Approximate values: calculated results with some random noise added.

For a P6_3/mmc AuSn(10-10) contact to Pmc2_1 InGaN2(010) [wurtzite (10-10)] (remark: this method failed a lab check: a barrier's change between two metals on one substrate), the n-SBH at the approximate r²SCAN+rVV10 with HSE06 band edges level of theory is about 0.3 eV.
Note that the approximate hybrid DFT (HSE06) highest saddle-point energy for solute jumps for the indium–vacancy pair moving on the aluminum sublattice in hexagonal AlN (P6_3mc, wurtzite, q=-3) is 1.17 eV.
We report the approximate hybrid DFT (HSE06) dopant energy at the interface relative to that in bulk In0.5Ga0.5As for C in place of As at the interface of In0.5Al0.5As on In0.5Ga0.5As(001) (1.44×10¹⁴ per cm²) as -0.3 eV.
[approximate r²SCAN (VASP, relaxed, k points: 4)] The segregation energy relative to the bulk for Al substituting for Si in plane 2 (site 2, 4 Si neighbors) at the a-Ti0.33Si0.67/Si interface, sample 4 is about -0.47 eV.
Question: For the junction formed by a layer of Ge on (111)-oriented Si, what is the CBO (Ge relative to Si) in approximate DFT (r2SCAN)? Answer: 0.30 eV.
Question: For the HgxMg1−xTe (x = 0.5)/InSb heterojunction on InSb(110) (remark: this method failed a lab check: barrier for electrons), what is the CBO (InSb relative to Hg0.5Mg0.5Te) in approximate HSE06 with spin–orbit coupling? Answer: about -0.27 eV.
For reference, the approximate hybrid DFT (HSE06) metastable (-/0) CTL below the CBM for a complex of the hydrogen interstitial and the titanium vacancy in anatase (TiO2) (remark: the host may rearrange around v_Ti–H_i(0)) is about 1.86 eV.
For a system consisting of Fm-3m HoN(100) on P3221 CaIr2P2(10-10) (remark: 4f levels left out), the approximate r²SCAN+rVV10 with HSE06 band edges CBO (HoN relative to CaIr2P2) is about -0.5 eV.
For a complex of the oxygen vacancy and an yttrium dopant on a zirconium site in baddeleyite (ZrO2), the approximate DFT (r2SCAN) binding energy E_b for Y_{Zr}^{-} + V_{O}^{+} -> (Y_{Zr}–V_{O})^{0} (positive = bound) is 0.29 eV.
Estimated (+/2+) CTL above the VBM for a complex of the oxygen vacancy and nitrogen on the oxygen site in orthorhombic Si2N2O (Cmc2_1) (approximate DFT (r2SCAN)): about 0.52 eV.
With the approximate DFT (r2SCAN) functional, the dopant energy at the interface relative to that in bulk Si0.5Ge0.5 for Ga_Ge or Ga_Si at the Si0.5Ge0.5/Ge(001) heterointerface (impurity sheet density 1.55×10¹⁴ cm⁻²) (remark: the alloy is an ordered stand-in) works out to about -0.2 eV.
The approximate DFT (r2SCAN) upper bound to the energy barrier for migration in three dimensions for interstitial zinc (Zn_{i}) diffusion in monoclinic Al2O3 (C2/m, θ-phase, q=0) is about 2.76 eV.
Note that the approximate r²SCAN (Ansatz, on a learned potential's structure, coarse mesh) average segregation energy per defect for a Σ5(210) Rh grain boundary with Si at interstitial sites 1 and 2 is -0.4 eV.
